Estimated by a model fitted to DFT

Task: estimate the ML-r2SCAN+rVV10 result for cubic Fe(110)/hexagonal NbN(10-11).
Answer: work of separation 3.99 J/m²

Task: estimate the ML-r2SCAN+rVV10 result for hexagonal Ru₂B₃(10-12)/trigonal Te(10-10) (remark: this method failed a lab check: work of separation).
Answer: work of separation 2.04 J/m²

Q: What does ML-r2SCAN+rVV10 give for L21 Co₂MnSn(100)/α-Al(100)?
A: The work of separation is 4.36 J/m².

Q: What does ML-r2SCAN+rVV10 give for cubic Ir(111)/cubic SrPd₂(111)?
A: The work of separation is 3 J/m².

Task: estimate the ML-r2SCAN+rVV10 result for rhombohedral TlBiTe₂(0001)/trigonal BaMg₂P₂(0001).
Answer: work of separation 0.46 J/m²

Task: estimate the ML-r2SCAN+rVV10 result for Cmcm ScSi(111) on I41md NbAs(103).
Answer: work of separation 1.92 J/m²

Task: estimate the ML-r2SCAN+rVV10 result for Fm-3m ThN(100) on P63/mmc Ti2GaC(0001).
Answer: work of separation 2.41 J/m²

Q: What does ML-r2SCAN+rVV10 give for cubic ZnSe₂(110)/rhombohedral Ca₂PI(10-14)?
A: The work of separation is 1.01 J/m².

Task: estimate the ML-r2SCAN+rVV10 result for α-W(111)/B2 TiTc(111).
Answer: work of separation 8.31 J/m²

Task: estimate the ML-r2SCAN+rVV10 result for cubic La(111)/tetragonal AgGaS₂(101) (remark: this method failed a lab check: work of separation).
Answer: work of separation 2.26 J/m²

Q: What does ML-r2SCAN+rVV10 give for hexagonal YB₂(10-11)/cubic MgAg(100)?
A: The work of separation is 2.14 J/m².

Q: What does ML-r2SCAN+rVV10 give for tetragonal Ti₂N(111)/orthorhombic Y₃Ge₅(011)?
A: The work of separation is 3.01 J/m².

Task: estimate the ML-r2SCAN+rVV10 result for NaCl-type NaH(100)/trigonal CaMg₂N₂(10-11).
Answer: work of separation 0.86 J/m²

Q: What does ML-r2SCAN+rVV10 give for Im-3m Na(110) on F-43m BeS(110) (remark: this method failed a lab check: work of separation)?
A: The work of separation is 0.42 J/m².

Task: estimate the ML-r2SCAN+rVV10 result for P63/mcm Ti5Si3(10-10) on Pbam Ti9Se2(010).
Answer: work of separation 3.21 J/m²

Q: What does ML-r2SCAN+rVV10 give for rhombohedral LaAlO₃(01-12)/cubic GaP(100)?
A: The work of separation is 1.78 J/m².